Properties predicted by machine learning for known or invented materials.

film of cubic InP(110) on cubic SrMg(100), coincidence cell 4; ML-r²SCAN+rVV10 (remark: this method failed a lab check); interface separation energy: 1.6 J m-2